Estimates for ideal, clean interfaces

## palladium diarsenide (100) (Pa-3) on a lithium iodide (100) (Fm-3m) substrate
ML-predicted r2SCAN+rVV10 results
remark: this method failed a lab check: work of separation
work of separation: 0.45 J/m²

## P63/mmc AuSn(0001) on Fm-3m KF(100)
ML-predicted r2SCAN+rVV10 results
remark: this method failed a lab check: work of separation
work of separation: 0.25 J/m²

## Pm-3m BaMoO3(110) on P63/mmc Zr(10-11)
ML-predicted r2SCAN+rVV10 results
work of separation: 3.01 J/m²

## P-6m2 NbN(10-11) on Fddd Ag2SO4(001)
ML-predicted r2SCAN+rVV10 results
remark: this method failed a lab check: work of separation
work of separation: 2.53 J/m²

## YCuS2 (100) (Pnma) on a CaGeN2 (001) (I-42d) substrate
ML-predicted r2SCAN+rVV10 results
work of separation: 1.21 J/m²

## copper indium oxide (01-12) (R-3m) on a CaMg2As2 (10-11) (P-3m1) substrate
ML-predicted r2SCAN+rVV10 results
work of separation: 0.93 J/m²

## dimolybdenum boride (211) (I4/mcm) on a LaPd3 (100) (Pm-3m) substrate
ML-predicted r2SCAN+rVV10 results
work of separation: 4.03 J/m²

## copper (100) (Fm-3m) on a scandium monogermanide (111) (Cmcm) substrate
ML-predicted r2SCAN+rVV10 results
work of separation: 2.36 J/m²

## copper aluminum disulfide (101) (I-42d) on a SiGe (110) (F-43m) substrate
ML-predicted r2SCAN+rVV10 results
work of separation: 1.2 J/m²

## PrMg2 (100) (Fd-3m) on a tungsten diphosphide (010) (Cmc2_1) substrate
ML-predicted r2SCAN+rVV10 results
work of separation: 2.71 J/m²

## Fm-3m VN(100) on Fm-3m TiC(100)
ML-predicted r2SCAN+rVV10 results
work of separation: 1.43 J/m²

## cerium (001) deposited on WSi-terminated pentatungsten trisilicide (110)
ML-predicted r2SCAN+rVV10 results
remark: this method has passed no lab check, and failed one on pairs that react
work of separation: 3.36 J/m²

## Fd-3m LaNi2(110) on Fd-3m LiZn(100)
ML-predicted r2SCAN+rVV10 results
work of separation: 2.01 J/m²

## yttrium disilicide (11-20) (P6/mmm) on a calcium fluoride (110) (Fm-3m) substrate
ML-predicted r2SCAN+rVV10 results
remark: this method failed a lab check: work of separation
work of separation: 0.74 J/m²

## titanium monoboride (001) (Pnma) on a Zr3Al3C5 (0001) (P6_3/mmc) substrate
ML-predicted r2SCAN+rVV10 results
work of separation: 3.26 J/m²

## zinc telluride (110) (F-43m) on a germanium telluride (100) (Fm-3m) substrate
ML-predicted r2SCAN+rVV10 results
work of separation: 0.43 J/m²

## R-3 Mo3Te4(11-20) on C2/c Cu6Sn5(100)
ML-predicted r2SCAN+rVV10 results
work of separation: 1.03 J/m²

## P42/mnm TiO2(100) on Fm-3m NaBr(100)
ML-predicted r2SCAN+rVV10 results
work of separation: 0.2 J/m²

## tantalum hemicarbide (0001) (P-3m1) on a TmTl (111) (Pm-3m) substrate
ML-predicted r2SCAN+rVV10 results
work of separation: 3.1 J/m²

## Pd2Ge (10-10) (P-62m) on a hafnium ditelluride (0001) (P-3m1) substrate
ML-predicted r2SCAN+rVV10 results
work of separation: 0.97 J/m²

## hafnium oxide (210) (Pca2_1) on a dicalcium silicate (010) (Pnma) substrate
ML-predicted r2SCAN+rVV10 results
work of separation: 2.51 J/m²

## barium zinc oxysulfide (110) (Cmcm) on a CuNbO3 (110) (C2/m) substrate
ML-predicted r2SCAN+rVV10 results
work of separation: 1.33 J/m²

## bismuth (0001) deposited on polar orthorhombic hafnia-structured hafnium oxide (100)
ML-predicted r2SCAN+rVV10 results
remark: this method failed a lab check: a work of adhesion's change between two substrates
work of separation: 0.38 J/m²

## cobalt (0001) (P6_3/mmc) on a RbTbSe2 (0001) (R-3m) substrate
ML-predicted r2SCAN+rVV10 results
remark: this method failed a lab check: work of separation
work of separation: 0.46 J/m²

## potassium hexafluorosilicate (111) (Fm-3m) on a lanthanum borate (011) (Pnma) substrate
ML-predicted r2SCAN+rVV10 results
work of separation: 0.68 J/m²

## ruthenium aluminide (100) (Pm-3m) on a Ti3InN (100) (Pm-3m) substrate
ML-predicted r2SCAN+rVV10 results
work of separation: 7.18 J/m²

## Bi2Te2S (0001) (R-3m) on a zirconia (101) (P4_2/nmc) substrate
ML-predicted r2SCAN+rVV10 results
work of separation: 0.32 J/m²

## cadmium (0001) deposited on layered boron nitride-structured boron nitride (0001)
ML-predicted r2SCAN+rVV10 results
remark: this method failed its lab check
work of separation: 0.29 J/m²

## scandium phosphate (100) (I4_1/amd) on a lithium telluride (111) (Fm-3m) substrate
ML-predicted r2SCAN+rVV10 results
work of separation: 0.51 J/m²

## silver gallium selenide (110) (I-42d) on a lanthanum vanadate (010) (P2_1/c) substrate
ML-predicted r2SCAN+rVV10 results
work of separation: 0.71 J/m²

## titanium ditelluride (0001) (P-3m1) on a SrSn2As2 (0001) (R-3m) substrate
ML-predicted r2SCAN+rVV10 results
work of separation: 0.36 J/m²

## ScRh3 (111) (Pm-3m) on a lithium cyanamide (101) (I4/mmm) substrate
ML-predicted r2SCAN+rVV10 results
remark: this method failed a lab check: work of separation
work of separation: 0.96 J/m²